# Values estimated by a neural network (not calculations)

an ML model of a learned potential run on amorphous Si84Al16 oxide finished: specific mass = 2.24 g/cm3
ML-r2SCAN+U+rVV10 run on Fe2Tl3Al2Rb3Cl16 in P-1, triclinic finished: enthalpy of formation = -1.65 eV atom⁻¹
ML-DFT-HSE06 run on GaAl2P3O12 in Cm, monoclinic finished: high-frequency dielectric constant = 2.49
ML-DFT-r2SCAN run on MgAg2SiO4 in I-4, tetragonal, (100) facet finished: E_vac − E_VBM = 6.09 eV
ML-DFT-r2SCAN run on Hf2Ga deposited on InP(100) finished: energy per unit interface area = -0.36 J/m²
ML-DFT-r2SCAN run on Nb–B–Al–P–O glass (21.43 at.% Nb, 5.28 at.% B, 3.42 at.% Al, 0.93 at.% P and 68.94 at.% O) (remark: a learned potential made the glass) finished: ε(0) = 16.0
an ML model of a learned potential run on amorphous S72Sr28 oxide finished: specific mass = 3.35 g/cm3
ML-r2SCAN+rVV10 run on 2L-NbO2I (remark: this method failed a lab check) finished: work of separation = 0.267 J/m²
ML-r2SCAN+rVV10 run on GaMgBSe4 in I-4, tetragonal finished: electron effective mass m* = 0.44 mₑ
ML-r2SCAN+rVV10 run on Fm-3m Rh(100) grown on F-43m AlP(110) (remark: this method failed a lab check) finished: work of separation = 3.69 J/m²
ML-DFT-r2SCAN run on CVAu3 in I4mm finished: predicted energy gap = 0.00 eV
ML-r2SCAN with HSE06 band edges run on Mg3V2O8 (magnesium orthovanadate) in R-3m, rhombohedral, point defect Cu_Mg (remark: further charges may be stable) finished: acceptor ionization energy (0/-1) = 3.53 eV
ML-r2SCAN+rVV10 run on RbBiTe2 in P63/mmc, (10-10) surface finished: E_vac − E_VBM = 4.56 eV
ML-r2SCAN with HSE06 band edges run on Al10NiO16 in R3m, rhombohedral, point defect Mn_Ni, at the chemical potential limit most favorable to the defect (remark: further charges may be stable) finished: formation energy with the Fermi level at midgap = -0.04 eV
ML-r2SCAN with HSE06's shift run on amorphous La75Nb19Hf6 oxide (remark: a learned potential made the glass; this method failed a lab check) finished: predicted Tauc gap = 4.68 eV
ML-DFT-r2SCAN run on SPtP in Pnma, orthorhombic, neutral point defect V_S, sulfur-rich environment finished: defect formation energy = 1.97 eV
ML-r2SCAN+rVV10 run on Pm-3m KZnF3(100) grown on Cc BiScO3(010) (remark: this method failed a lab check) finished: work of separation = 1.38 J/m²
an ML model of a dielectric-dependent hybrid+SOC run on LaScO3/LaLuO3 interface, (001) orientation, at the in-plane lattice constant of PbSnO3 (remark: this method failed a lab check) finished: conduction band lineup (LaLuO3 measured from LaScO3) = 0.81 eV
ML-r2SCAN with HSE06 band edges run on V3Sn deposited on 4H-SiC(000-1) (remark: this method failed a lab check) finished: Schottky barrier height for electrons = 1.39 eV
ML-DFT-r2SCAN run on TaTiBiO6 in Cmc2_1, orthorhombic finished: electron effective mass m* = 1.74 mₑ
ML-r2SCAN with HSE06 band edges run on RhHoSe in P213, interstitial H (remark: further charges may be stable; 4f levels left out) finished: transition level ε(+1/0) measured from the VBM = 0.75 eV
ML-r2SCAN+rVV10 run on SrCaMgSbP in Cmc21, (100) surface, from the bulk band edges finished: E_vac − E_VBM = 3.90 eV
ML-DFT-r2SCAN run on CdSiO3 in R-3, neutral O vacancy, O-rich finished: defect formation energy = 4.84 eV
ML-DFT-r2SCAN run on Pd3Bi in Pm-3m, cubic, (110) facet finished: surface formation energy = 0.98 J/m²